Estimates for ideal, clean interfaces

Ir(110) on top of Ni₃Sn₄(20-1); surrogate r²SCAN+rVV10; work of separation 4.11 J/m²
P6/mmm YCu5(10-10) on Pmn21 Cu2CdGeS4(010); surrogate r²SCAN+rVV10 (remark: this method failed a lab check: work of separation); work of separation 1.94 J/m²
W₂B(001) on top of PrOBr(001); surrogate r²SCAN+rVV10 (remark: this method failed a lab check: work of separation); work of separation 0.76 J/m²
Y₅Si₃(10-10) on top of SnF₃(110); surrogate r²SCAN+rVV10 (remark: this method failed a lab check: work of separation); work of separation 3 J/m²
Sb₂Te(0001) on top of AlNbO₄(20-1); surrogate r²SCAN+rVV10 (remark: this method failed a lab check: work of separation); work of separation 0.24 J/m²
I41/amd Mo2N(001) on Fm-3m NiO(100); surrogate r²SCAN+rVV10 (remark: this method failed a lab check: work of separation); work of separation 3.05 J/m²
Sb(0001) on top of TbHg(111); surrogate r²SCAN+rVV10; work of separation 1.99 J/m²
V₂O₅(001) (shcherbinaite structure)/Ni(111) interface; surrogate r²SCAN+rVV10 (remark: this method failed a lab check: a work of adhesion's change between two substrates); work of separation 1.29 J/m²